Surrogate-model predictions

surrogate HSE06 gives a single W atom replacing Hf with one Mn atom in an interstitial position as its nearest neighbour in monoclinic HfO2 [P21/c] (remark: shallow levels aren't counted) a E(+5/+4) − E_VBM of 1.6 eV.
ML-HSE06 predicts that a nearest-neighbor pair of strontium at a silicon site and nitrogen substituting for carbon in 4H-SiC [P63mc] (remark: shallow levels aren't counted) has a location of ε(0/-1) above the valence band edge of 1.2 eV.
ML-HSE06 gives a single P atom replacing Zr next to Ag on the Zr sublattice in baddeleyite (ZrO2) a binding energy (positive if they attract) (Ag_Zr(0) + P_Zr(+1) → Ag_Zr–P_Zr(+1)) of 0.93 eV.
surrogate HSE06 predicts that the H_i-Ni_i pair in monoclinic Ga2O3 (remark: shallow levels aren't counted) has a thermodynamic +3/+2 level above the valence band of 2.14 eV.
surrogate HSE06 predicts that the Nb-on-Al substitution immediately neighbouring a single Li interstitial in α-Al2O3 has a binding energy of the neutral pair of 1.98 eV.